Estimates, from a fitted model

ML-estimated energy gap [electron volts]
V$_{0.21}$Ge$_{0.6956}$Se$_{0.0444}$O$_2$ 3.26
CuCl$_{2.7}$Br$_{0.3}$O$_2$ 1.97
BaSrGa4O8 4.73
Sn0.17Pb0.83O 2.10
CsMn0.99BiS0.01 0.48
RbYHgSe$_3$ (space group Cmcm) 2.43
ErMn$_3$I$_3$Cl$_6$ 3.97
Sr$_3$SiBi$_2$Se$_8$ 1.15
Ba2Eu0.03Ca0.97Al2As4 (space group C2/m) 0.99
RbHg$_4$In$_5$Te$_{12}$ 1.04
Pb$_{0.8}$Sr$_{0.2}$S 1.19
Ba2CuMoO6 (space group I4/m) 2.00
CsAgZnS$_2$ 3.06
Sr$_{2.92}$Ca$_{0.08}$Ag$_2$Si$_2$Se$_8$ 2.42
Cd$_{0.95}$Zn$_{0.05}$In$_2$Se$_4$ 1.66
Na$_4$BeGe$_2$PdSe$_8$ 1.75